These notes report only estimates from a machine-learned model of what the named methods would give, not calculations or measurements. Some random noise has been added.

In this work, the pairing energy for neutral defects (positive means attraction) for the complex formed by H on the N site and an interstitial Zr atom in wurtzite aluminium nitride at the ML-HSE level is 2.43 eV.
The table lists the ML-HSE binding energy (positive if they attract) (between neutral defects) for interstitial Au next to Ta at the Zn position in wurtzite zinc(II) oxide (P6₃mc, hexagonal) as about 1.4 eV.
Modelling a vacancy of Cu next to interstitial Cu in Cu2O (Pn-3m) with ML-HSE, one finds that the binding energy E_b (positive if bound) for neutral pair from neutral constituents is 3.4 eV.
We consider a single Ti adatom immediately neighbouring one Ag atom adsorbed on the sheet in 1L-WS2 (remark: all defects neutral), for which the ML-HSE pairwise binding energy is 2.1 eV.
Estimated binding energy Eb (neutral defects, energy cost of separating the pair) for a P–Zr defect pair (P_S–Zr_i) in zinc blende ZnS (ML-HSE): 3.9 eV.
Property: binding energy E_b (neutral pair from neutral constituents, positive means attraction); system: a substitutional C impurity at the O site neighboring a substitutional N impurity at the O site (CO–NO) in wurtzite BeO; ML-HSE value: about 2.3 eV.
The ML-HSE data give the pairing energy for neutral pair from neutral constituents (> 0 is attractive) for the (Ag_Zn + Naᵢ) complex in zinc-blende ZnSe as 2.8 eV.
The table lists the ML-HSE E_b (neutral pair from neutral constituents, positive if bound) for a platinum-on-boron substitution paired with copper in an interstitial position in h-boron nitride (P63/mmc) as 2.99 eV.
If ML-HSE is used for Cl replacing O paired with Ag replacing Ti in rutile (O2Ti), the resulting binding energy (positive if they attract) (between neutral defects) is 3.5 eV.
When a defect pair in 1L-WSe2 with the Co adatom next to one Sc atom adsorbed on the sheet is treated with ML-HSE, the neutral-state binding energy is 1.8 eV.
The ML-HSE binding energy Eb (energy released on pairing) for neutral defects for the zinc–strontium complex (Zn_Ti–Sr_Ti) in anatase O2Ti is -0.95 eV.
Note that the ML-HSE E<sub>bind</sub> (neutral defects, energy cost of separating the pair) for interstitial B next to interstitial Ru in zinc-blende GaAs (F-43m) is about 2.1 eV.
Note that the ML-HSE complex binding energy (sum of the two neutral formation energies minus that of the neutral pair) for Se substituting for S and a single La atom replacing W in adjacent positions in the 1L-WS2 lattice is 0.1 eV.
The value we adopt for the ML-HSE complex binding energy (neutral pair from neutral constituents, energy released on pairing) of a defect pair of substitutional C on the O site and substitutional N on the O site (C_O–N_O) in anatase titania (#141) is 2.22 eV.
Density functional theory with ML-HSE puts the binding energy (positive if they attract) (between neutral defects) for a defect pair of La on the Zn site and Zr on the Zn site in cubic ZnS at 0.0 eV.
The short answer is that the ML-HSE pair binding energy (neutral pair from neutral constituents, positive means attraction) for vanadium on Si's site next to interstitial Ru in 4H-SiC (P63mc) is about 1.25 eV.
In the ML-HSE description of substitutional Si on the S site and the Cl adatom in adjacent positions in the 1L-WS2 lattice, the binding energy (separated minus paired, all defects neutral) is 2.9 eV.
The predicted binding energy of the complex (positive if bound) for neutral defects for interstitial manganese next to interstitial sodium (Mnᵢ–Naᵢ) in zinc-blende BAs, using ML-HSE, is 1.2 eV.
